# Values estimated by a neural network for real and hypothetical materials

ML-r2SCAN with HSE06's shift run on glassy Si₅₁Te₃₀As₁₉ (remark: a learned potential made the glass; this method failed a lab check) finished: estimated Tauc-plot optical bandgap = 1.07 eV